| Formula | Space group | Functional | Remark | Result |
|---|---|---|---|---|
| PbTa4O12 | R-3 | ML-DFT-r2SCAN | - | modulus of elasticity in shear 63 GPa |
| LaGe–ZnS(001) interface | - | ML-r2SCAN with HSE06 band edges | this method failed a lab check | E_c − E_F at the interface 0.73 eV |